Surrogate-model predictions

Formula & Symmetry & Case & Functional & Remark & Result \\
\hline
cubic Sc2O3 & Ia-3 & complex of C at a Sc site and interstitial Fe & ML-HSE06 & shallow levels aren't counted & transition level above valence band (+4/+3) 1.17 eV \\
wurtzite ZnO & - & Lu_Zn-P_O pair & ML-HSE06 & - & binding energy of the complex formed via Lu_Zn(+1) + P_O(+3) → Lu_Zn–P_O(+4) -0.96 eV \\
zinc-blende InP & - & extra Cu atom between lattice sites as a nearest neighbour of Na occupying one In site & estimated HSE06 & shallow levels aren't counted & 0/-1 thermodynamic level (from VBM) 0.15 eV \\
cuprite Cu2O & - & Na_Cu-C_i complex & ML-estimated HSE06 & - & complex binding energy for total charge +1 0.48 eV \\
Hf0.5Zr0.5O2 in hafnia's polar orthorhombic form, with Hf and Zr in alternate (001) planes & - & W on Zr's site next to interstitial Be & ML-predicted HSE06 & - & binding energy for E_F pinned at mid-gap -0.15 eV \\
rhombohedral LaAlO3 & - & C on La's site next to Zn on Al's site & ML-predicted HSE06 & shallow levels aren't counted & thermodynamic +2/+1 level above the valence band 0.44 eV \\
MgO & Fm-3m & Cd on Mg's site next to a vacancy of O & surrogate HSE06 & - & binding energy for all-neutral constituents 1.17 eV \\
fluorite CeO2 & - & P on the Ce sublattice and Be substituting for Ce side by side & surrogate HSE06 & shallow levels aren't counted & thermodynamic +1/-1 level above the valence band 1.31 eV \\
HfO2 & Pca21 & Lu on Hf's site next to Ta on Hf's site & surrogate HSE06 & - & binding energy associated with Lu_Hf(-1) + Ta_Hf(-3) → Lu_Hf–Ta_Hf(-4) -0.24 eV \\
CdTe & F-43m & vacancy-mediated Y diffusion, zinc-blende, on Cd's site, paired with a vacancy of Cd, charge -1 & ML-predicted r2SCAN & - & long-range migration barrier 1.27 eV \\
GaP & F-43m & interstitial N diffusion, zinc-blende, charge +2 & estimated r2SCAN & - & migration barrier 1.48 eV \\
tetragonal SrTiO3 & I4/mcm & Fe on Ti's site next to Ni on Sr's site & ML-HSE06 & - & binding energy (Fermi level at the conduction band's bottom) 0 eV \\